| formula | theory | remark | electron barrier from the first layer into the second [eV] |
|---|---|---|---|
| InAlAs (18.75% In)/Zn0.875Mg0.125S0.3125Te0.6875 heterostructure, coherently strained to (001)-oriented Si0.95Ge0.05 | ML-HSE06 + spin-orbit coupling | this method failed a lab check | 0.22 |